A fitted model's guesses for possibly hypothetical materials.

ML-HSE06 + SOC gives the Al0.375In0.625As–Ga0.1875Al0.8125As heterointerface, coherently strained to (110)-oriented InAs0.3125P0.6875 (remark: this method failed a lab check) a valence band offset ΔE_v (positive if lower in Al0.8125Ga0.1875As) of 0.06 eV. ML-r2SCAN meta-GGA gives a-S0.88Ge0.08Si0.04 (remark: a learned potential made the glass) a low-frequency dielectric constant of 4.83. ML-r2SCAN+rVV10 gives a-SiH (atomic ratio Si:H = 64:36, 1.704 g/cc) (remark: a learned potential made the glass) an energy of formation ΔE_f of 0.20 eV atom⁻¹. ML-r2SCAN meta-GGA predicts that an amorphous SiO2/HfO2 stack with an oxide layer whose cations are 75% zirconium and 25% gadolinium (remark: a learned potential made the glass; this method failed a lab check; the HfO2 is largely crystalline) has a V_th shift of -0.167 V. ML-r2SCAN meta-GGA gives La12Mg12Ni3Ir8Se (P4/mmm) an intraband plasma frequency of 2.42 eV. ML-r2SCAN meta-GGA gives the (110) face of GaAl (P4/mmm) a workfunction of 4.21 eV. ML-r2SCAN+rVV10 with HSE06 band edges gives the interface between Tl(0001) and Si3N4(0001) (α-silicon nitride type) an n-type SBH of 3.87 eV. ML-r2SCAN+U+rVV10 predicts that CdS2O6F2 (P-3) (remark: without LO-TO splitting) has an ω_max(Γ) of 1267 cm^-1. ML-DFT (PBEsol) predicts that the (111) surface of Co20Mg3B6 (Fm-3m) has a γ_surf of 2.49 J/m². ML-HSE06 + SOC predicts that the Ge–AlP0.0625As0.9375 heterointerface, coherently strained to (001)-oriented Zn0.4375Cd0.5625Se (remark: this method failed a lab check) has a valence band offset ΔE_v (positive if lower in AlAs0.9375P0.0625) of 1.15 eV. ML-r2SCAN meta-GGA predicts that Pm6CdIn5 (Immm) has a mean linear CTE at 300 K of 13.6 10⁻⁶/K. ML-r2SCAN+rVV10 with HSE06 band edges predicts that the cubic BN(110)/KLaO2(0001) heterojunction has a valence band offset ΔE_v (positive if lower in KLaO2) of -3.60 eV. ML-r2SCAN meta-GGA predicts that Na4Sr2MgTi2N6 (C2/m) has an isotopically pure average lattice thermal conductivity at 300 K (r2SCAN, BTE) of 3.8 W/m·K. ML-r2SCAN+rVV10 predicts that amorphous Si79Sr13Zr8 oxide (remark: a learned potential made the glass) has an energy of formation ΔE_f of -3.08 eV atom⁻¹. ML-r2SCAN with HSE06 band edges predicts that Ga-site In (In_Ga) in ScGa3N4 (Cm) (remark: further charges may be stable) has an E(0/-1) - E_VBM of 3.80 eV. ML-r2SCAN with HSE06 band edges gives Li on Be's site in Zn3BeSe4 (I-42m) (in the growth that favours it most) (remark: further charges may be stable) a defect formation energy E^f for a mid-gap Fermi level of -0.19 eV. ML-r2SCAN meta-GGA predicts that Ba4Ra6Ge5O20 (P21/m) has an effective mass of holes of 10.7 m_0. an ML model of a learned potential gives amorphous germanium titanium oxynitride (Ge0.92Ti0.08O1.31N0.46) a mass density of 3.73 g/cm^3. ML-r2SCAN meta-GGA gives Er5Si3 on ZnTe(001) an areal energy density of the interface of -0.44 J/m². ML-r2SCAN meta-GGA predicts that TiZr5N4 (C2/m) has an electrical resistivity at 300 K of 62 μΩ·cm. ML-r2SCAN meta-GGA gives Ba3GeO4 (P-4) (remark: without LO-TO splitting) an ω_max(Γ) of 639 cm^-1. ML-HSE06 hybrid DFT predicts that a Zn antisite on the Al site (Zn_Al) in ZnAl2S4 (Fd-3m) (remark: further charges may be stable) has an E(0/-1) - E_VBM of 0.53 eV. ML-HSE06 hybrid DFT predicts that the (010) face of LiVMoO6 (Cm) (from the bulk band edges) has an ionization potential of 9.13 eV. ML-r2SCAN+rVV10 with HSE06 band edges gives the PbS(110)/CsBr(110) heterojunction a valence band offset ΔE_v (positive if lower in CsBr) of 2.39 eV.